# ML estimates for materials that may not exist (not simulated directly)

ML-hybrid DFT (HSE06) gives ordered InAs₀.₂P₀.₈ [I4/m, #87] a predicted VBM–CBM gap of 0.00 eV.
ML-DFT (r2SCAN) gives HNa₄O₅Sb [Pnma, #62] an effective mass of holes of 15.2 m0.
ML-DFT (r2SCAN) predicts that Al₅La₃O₁₂ garnet has an optical dielectric constant of 3.60.
ML-r²SCAN+rVV10 with HSE06 band edges predicts that the interface between Ru(0001) and CaMoO₄(112) (scheelite structure) has a barrier height ΦBn of 0.81 eV.
ML-DFT (r2SCAN) gives Al₃AsPd₃SrTb₃ [P6₃/mmc, #194] an E_f of -0.95 eV atom⁻¹.
ML-r²SCAN+D3 predicts that amorphous antimony-tellurium (22 at.% Sb and 78 at.% Te) (remark: a learned potential made the glass) has a predicted band gap excluding tail states of 0.85 eV.
ML-DFT (r2SCAN) gives the Br₆SnTl₃(32̄1̄2) surface [R3̄, #148] a surface energy γ of 0.08 J/m^2.
ML-r²SCAN+rVV10 gives amorphous Sn45Ga24Zn21In10 oxide (remark: a learned potential made the glass) a density ρ of 6.22 g/cm³.
ML-DFT (r2SCAN) gives RuO₂ on top of GaAs(100) an interfacial energy σ of -1.53 J/m^2.
ML-DFT (r2SCAN) predicts that FeNiTiZr₇ [Immm, #71] has a predicted VBM–CBM gap of 0.00 eV.
ML-DFT (r2SCAN) predicts that the neutral Ir vacancy in B₇Ho₃Ir [Cmcm, #63] (Ir-rich) has a formation enthalpy of 3.59 eV.
ML-DFT (r2SCAN) gives the Al₂O₈SeSi₂Sr₂(0001) surface [R3̄, #148] a surface energy γ of 0.92 J/m^2.
ML-r²SCAN+rVV10 with HSE06 band edges predicts that GaSb(111)A [F4̄3m] deposited on TiCoSb(100) [F4̄3m], coincidence cell 2 has an Ev(film) - Ev(substrate) of 0.72 eV.
ML-r²SCAN+rVV10 with HSE06 band edges gives interstitial H in AgInSe2 [I-42d] (in the growth that favours it most) (remark: further charges may be stable) a formation energy (EF = Eg/2) of 1.24 eV.
ML-DFT (r2SCAN) gives Mn₃NSn [Pm3̄m, #221] a plasma energy of 3.07 eV.
ML-DFT (r2SCAN) gives a neutral Al vacancy in Zn15Al [P-6m2] (Al-rich) a formation enthalpy of 0.25 eV.
ML-hybrid DFT (HSE06) gives amorphous Te50La43Ta7 oxide (remark: a learned potential made the glass) a predicted bandgap energy with band tails included of 3.99 eV.
ML-DFT (r2SCAN) predicts that Rh2Ge on Ga2AsSb(110) has an interfacial energy σ of 0.39 J/m^2.
ML-DFT (r2SCAN) gives Cu₂PtY₅ [Pbam, #55] a plasma energy of 2.12 eV.
ML-DFT (LDA) gives the (105) surface of MoZn3 [I4/mmm] an E_vac − EF of 4.62 eV.
ML-RPBE gives the Ni₂Sn₂Th(101) surface [I4/mmm, #139] a DFT-RPBE OOH adsorption energy of 2.44 eV.
an ML model of a dielectric-dependent hybrid with spin–orbit coupling gives CaSnO3/BaZr0.5Ti0.5O3 on SrTiO3(001) (remark: this method failed a lab check) an Ec(second layer) - Ec(first layer) of -0.26 eV.
ML-r²SCAN+rVV10 gives the Cs₃GaIn₂Te₆(110) surface [I4/mcm, #140] an E_vac − E_VBM of 3.24 eV.
ML-DFT (r2SCAN) gives Mg₂Y [P6₃/mmc, #194] a plasma energy of 3.10 eV.